Estimates, from a fitted model

Columns: ML-estimated optical refractive index; ML-estimated room-temperature thermal conductivity [W/m·K]; ML-estimated band gap [electronvolts]
ZnAsH4NO4 (space group Pna21) = 1.6, 1.25, 4.57
MnHgTe2 = 3.4, 1.21, 0.82
Ge3As4 = 3.9, 5.1, 0.82
Yb2Ti1.3Hf0.7O7 = 2.1, 2.29, 3.51
Mn0.978Fe0.0136Sc0.0024Mg0.006GeO3 = 1.9, 5.0, 3.64
CaPH4ClO6 = 1.6, 1.23, 7.01
HfPdCl6 = 1.9, 1.74, 2.35
CsGa0.95Fe0.05TiO4 = 1.8, 2.02, 3.72